Estimates, from a fitted model

For each compound: ML-estimated band gap [eV]; ML-estimated volume per atom [Å³]; ML-estimated formation enthalpy [eV/atom]; ML-estimated thermal conductivity [W/(m K)]
WS1.92Rh0.08, 1.5 18.01 -0.8 31.3
MnNa2N4O8, 2.6 12.37 -0.8 1.71
KCeGeSe4, 2.0 29.4 -1.3 0.92
mercury zinc indium telluride Hg0.92Zn0.08In2Te4, 1.0 33.9 -0.36 0.97
Y4N2O3, 2.9 14.91 -3.0 3.89
La0.1TePb0.9, 0.38 33.4 -0.49 1.19
tantalum cobalt oxide Ta2Co2O7, 2.9 11.17 -2.4 3.18
In0.2Ga0.7As0.3P0.8, 1.9 21.9 -0.44 6.2
lanthanum platinum rhodium oxide La2Pt1.95Rh0.05O5, 1.8 14.17 -2.4 3.33
gadolinium erbium vanadium oxide Gd0.6Er0.4VO4, 3.6 13.55 -3.2 6.4
Pb2ZnO2Ba2Se2, 1.6 23.8 -1.6 0.87
MoS1.76Se0.24 (P6_3/mmc, no. 194), 1.8 17.97 -1.0 38.0
RbGdP3.76V0.24O12, 3.8 14.02 -2.8 2.32
H5HgZn2, 3.2 12.59 0.10 2.14
rubidium aluminum copper selenide Rb2Al3CuSe6, 2.6 27.6 -1.2 0.79
Ta2FeTe, 0.59 17.48 -0.21 7.3
aluminum gallium nitride Al0.77Ga0.23N, 5.2 10.65 -1.4 30.4
magnesium manganese telluride Mg0.72Mn0.28Te, 2.8 32.4 -0.9 2.66
As2S2Se, 2.0 24.3 -0.18 1.50
Sr3Y8Mg3O18, 5.7 13.27 -3.6 2.43
sodium aluminum cadmium oxide NaAlCdO3, 3.9 13.24 -2.3 3.92
Sc0.01Cr0.99OCl, 2.6 15.95 -2.0 10.4
niobium iodide NbI3, 0.37 32.9 -0.63 1.17
Sr2CaMo0.94W0.06O6, 2.7 13.78 -2.9 2.41